# Learned estimates of DFT results (not simulated directly)

GeIn2Se8Si in No. 12 by ML-HSE -> estimated E_g 1.11 eV
BGa17O18S27Zn18 in No. 156 by ML-HSE -> estimated E_g 2.50 eV